Output of a DFT surrogate for possibly hypothetical materials.

Crystal, Symmetry, Functional, Result
trigonal Ca24Co5BiO36, P-3, ML-r2SCAN+U, maximum local magnetic moment 1.3 μB
orthorhombic Al5P3Se2S, Pmm2, ML-DFT-r2SCAN, highest long-wavelength LO phonon frequency ωLO 518 cm^-1
LaZnRh2Ga2, P-3m1, ML-DFT-r2SCAN, light transmittance τv of a 10 nm layer 28 %
orthorhombic Cs2YPbSb2, Pmc2_1, ML-DFT-HSE06, predicted Eg (with SOC) 0.1 eV
tetragonal Hg8Co7, P4/mmm, ML-r2SCAN+rVV10, cohesive energy 2.4 eV/atom
monoclinic Mn2ScSb3, C2/m, ML-DFT-r2SCAN, degree of spin polarization of the current 55 %
triclinic C26H38N4O8P2, P-1, ML-r2SCAN+rVV10, universal anisotropy 4
rhombohedral ZrHTeBr, R3m, ML-r2SCAN+rVV10, electron effective mass in the ab plane 1.1 m0